Every entry in this file is a machine-learned estimate of what the listed functional would return, not a calculated or measured result. Some random noise has been added.

The ML-estimated HSE06 data give the defect-defect binding energy for SiGe (F-43m) with Na occupying one Ge site sitting right next to the S interstitial (remark: all defects neutral) as 2.7 eV.
In the case of the Co interstitial trapped at a single Ge vacancy in Ge, the neutral complex binding energy from ML-estimated HSE06 is 3.2 eV.
ML-estimated HSE06 predicts the neutral-pair binding energy (positive when the pair is more stable than its separate neutral parts) for a single Hf interstitial and Se on the Si sublattice in adjacent positions in the SiGe lattice to be 1.51 eV.
Next is the first-neighbour pair formed by the Zr interstitial and Ba at a site normally held by Si in silicon, where ML-estimated HSE06 puts the association energy (energy released on pairing, with all species neutral) at 2.6 eV.
If ML-estimated HSE06 is used for the La_Si substitutional defect immediately neighbouring an interstitial O atom in SiGe (F-43m) (remark: all defects neutral), the resulting defect-pair binding energy is about 1.4 eV.
For reference, the ML-estimated HSE06 overall binding energy for a vacancy decorated with four Se on adjacent substitutional sites in Ge (remark: all defects neutral) is 8.5 eV.
For interstitial Ta attached to a complex of one vacancy and one In on adjoining lattice sites in germanium (remark: all defects neutral), we find the ML-estimated HSE06 stepwise interstitial binding energy to be 2.5 eV.
The ML-estimated HSE06 functional places the pair binding energy (neutral charge states, negative if unbound) for Cr at a site normally held by Si directly beside the Sc interstitial in silicon at 2.1 eV.
